# ML estimates for known or invented materials (not calculations)

* 4H-SiC–a-Nb0.6Sc0.4O2.1 interface: ML-r2SCAN with hybrid band edges (remark: a learned potential made the glass; this method failed a lab check) conduction-band offset ΔEc (Nb0.6Sc0.4O2.1 relative to 4H-SiC) -0.1 eV
* GaN–a-Sn0.8Nd0.2O1.38N0.35 interface: ML-r2SCAN with hybrid band edges (remark: a learned potential made the glass; this method failed a lab check; 4f levels left out) conduction-band offset ΔEc (Sn0.8Nd0.2O1.38N0.35 relative to GaN) -0.6 eV
* GaN–a-Ca0.7Sn0.3O1.3 interface: ML-r2SCAN with hybrid band edges (remark: a learned potential made the glass; this method failed a lab check) conduction-band offset ΔEc (Ca0.7Sn0.3O1.3 relative to GaN) 0.2 eV
* ML MoSe2–a-La0.8Zr0.2O1.6 interface: ML-r2SCAN with hybrid band edges (remark: a learned potential made the glass; this method failed a lab check) conduction-band offset ΔEc (La0.8Zr0.2O1.6 relative to MoSe2) 3.3 eV
* 4H-SiC–a-Zr0.9Sn0.1O2 interface: ML-r2SCAN with hybrid band edges (remark: a learned potential made the glass; this method failed a lab check) conduction-band offset ΔEc (Zr0.9Sn0.1O2 relative to 4H-SiC) 0.1 eV
* InGaAs2–a-BaZrO3 interface: ML-r2SCAN with hybrid band edges (remark: a learned potential made the glass; this method failed a lab check) conduction-band offset ΔEc (BaZrO3 relative to InGaAs2) 2.6 eV
* GaN–a-PrO1.29N0.14 interface: ML-r2SCAN with hybrid band edges (remark: a learned potential made the glass; this method failed a lab check; 4f levels left out) conduction-band offset ΔEc (Pr1O1.29N0.14 relative to GaN) 1.0 eV
* SiGe3–a-Ga2Zr2O7 interface: ML-r2SCAN with hybrid band edges (remark: a learned potential made the glass; this method failed a lab check) conduction-band offset ΔEc (Ga2Zr2O7 relative to SiGe3) 1.4 eV
* GaN–a-Si0.9Dy0.1O1.95 interface: ML-r2SCAN with hybrid band edges (remark: a learned potential made the glass; this method failed a lab check; 4f levels left out) conduction-band offset ΔEc (Si0.9Dy0.1O1.95 relative to GaN) 3.8 eV
* 4H-SiC–a-Zr0.6Si0.4O1.22P0.52 interface: ML-r2SCAN with hybrid band edges (remark: a learned potential made the glass; this method failed a lab check) conduction-band offset ΔEc (Zr0.6Si0.4O1.22P0.52 relative to 4H-SiC) 0.5 eV
* InGaSb2–a-Y0.6La0.4O1.5 interface: ML-r2SCAN with hybrid band edges (remark: a learned potential made the glass; this method failed a lab check) conduction-band offset ΔEc (Y0.6La0.4O1.5 relative to InGaSb2) 2.8 eV
* ML WS2–a-Si0.8Ti0.2O2 interface: ML-r2SCAN with hybrid band edges (remark: a learned potential made the glass; this method failed a lab check) conduction-band offset ΔEc (Si0.8Ti0.2O2 relative to WS2) 1.5 eV